Task: estimate the ML model of a dielectric-dependent hybrid with spin–orbit coupling result for the interface of SrHfO3 with Sr0.5Pb0.5HfO3, (001) orientation, at the in-plane lattice constant of Ca0.5Pb0.5SnO3 (remark: this method failed a lab check).
Answer: conduction band discontinuity ΔE_c (positive if higher in Sr0.5Pb0.5HfO3) -0.98 eV

Q: What does an ML model of a dielectric-dependent hybrid with spin–orbit coupling give for the interface of K0.5Na0.5Ta0.5Sb0.5O3 with Sr0.5Pb0.5TiO3, (001) orientation, at the in-plane lattice constant of Ba0.5Pb0.5SnO3 (remark: this method failed a lab check)?
A: The conduction band discontinuity ΔE_c (positive if higher in Sr0.5Pb0.5TiO3) is -0.79 eV.

Task: estimate the ML model of a dielectric-dependent hybrid with spin–orbit coupling result for the interface of La0.5Y0.5ScO3 with BaHf0.5Sn0.5O3, (001) orientation, at the in-plane lattice constant of LaGa0.25Sc0.75O3 (remark: this method failed a lab check).
Answer: conduction band discontinuity ΔE_c (positive if higher in BaHf0.5Sn0.5O3) 0.04 eV

Q: What does an ML model of a dielectric-dependent hybrid with spin–orbit coupling give for the interface of β-AlGaO3 with β-Ga2O3, (001) orientation, at the in-plane lattice constant of β-Al0.5Ga1.5O3 (remark: this method failed a lab check)?
A: The conduction band discontinuity ΔE_c (positive if higher in β-Ga2O3) is -0.95 eV.

Q: What does an ML model of a dielectric-dependent hybrid with spin–orbit coupling give for the interface of β-In0.25Ga1.75O3 with β-Al1.5Ga0.5O3, (001) orientation, at the in-plane lattice constant of β-Al0.25In0.25Ga1.5O3 (remark: this method failed a lab check)?
A: The conduction band discontinuity ΔE_c (positive if higher in β-Al1.5Ga0.5O3) is 1.34 eV.

Task: estimate the ML model of a dielectric-dependent hybrid with spin–orbit coupling result for the interface of Ba0.5Sr0.5TiO3 with NaSbO3, (001) orientation, at the in-plane lattice constant of LaScO3 (remark: this method failed a lab check).
Answer: conduction band discontinuity ΔE_c (positive if higher in NaSbO3) -1.30 eV

Q: What does an ML model of a dielectric-dependent hybrid with spin–orbit coupling give for the interface of SrGeO3 with KNbO3, (001) orientation, at the in-plane lattice constant of Sr0.5Pb0.5Ti0.75Ge0.25O3 (remark: this method failed a lab check)?
A: The conduction band discontinuity ΔE_c (positive if higher in KNbO3) is 0.56 eV.

Task: estimate the ML model of a dielectric-dependent hybrid with spin–orbit coupling result for the interface of LaAlO3 with BaSnO3, (001) orientation, at the in-plane lattice constant of SrTiO3 (remark: this method failed a lab check).
Answer: conduction band discontinuity ΔE_c (positive if higher in BaSnO3) -2.40 eV

Q: What does an ML model of a dielectric-dependent hybrid with spin–orbit coupling give for β-Al0.5In0.25Ga1.25O3/β-Al1.5In0.5O3 on β-Al0.75Ga1.25O3(001) (remark: this method failed a lab check)?
A: The conduction band discontinuity ΔE_c (positive if higher in β-Al1.5In0.5O3) is 0.59 eV.

Q: What does an ML model of a dielectric-dependent hybrid with spin–orbit coupling give for the interface of CaSnO3 with Sr0.5Pb0.5TiO3, (001) orientation, at the in-plane lattice constant of SrTiO3 (remark: this method failed a lab check)?
A: The conduction band discontinuity ΔE_c (positive if higher in Sr0.5Pb0.5TiO3) is -0.75 eV.

Task: estimate the ML model of a dielectric-dependent hybrid with spin–orbit coupling result for the interface of SrSn0.75Ti0.25O3 with NaSbO3, (001) orientation, at the in-plane lattice constant of NaTa0.75Sb0.25O3 (remark: this method failed a lab check).
Answer: conduction band discontinuity ΔE_c (positive if higher in NaSbO3) -2.44 eV

Q: What does an ML model of a dielectric-dependent hybrid with spin–orbit coupling give for the interface of SrHf0.75Sn0.25O3 with PbTiO3, (001) orientation, at the in-plane lattice constant of PbHfO3 (remark: this method failed a lab check)?
A: The conduction band discontinuity ΔE_c (positive if higher in PbTiO3) is -2.68 eV.